Compound  Symmetry  Theory  Modulus of rigidity [GPa]
Ta5Al7Fe2Sn3W6  No. 6  ML-DFT-r2SCAN  92
Rh4Zn3Ge  No. 139  ML-DFT-r2SCAN  93
Mg3CuZn2Sn3  P3m1  ML-DFT-r2SCAN  27
Li3Ag8  P1  ML-DFT-r2SCAN  24
MnNi12Cu3  No. 123  ML-DFT-r2SCAN  90
Hf2Se3S2O11  No. 14  ML-r2SCAN+rVV10  24
BaMgH4  P-3m1  ML-DFT-r2SCAN  27
Ba2Pd3InSn4  No. 115  ML-DFT-r2SCAN  24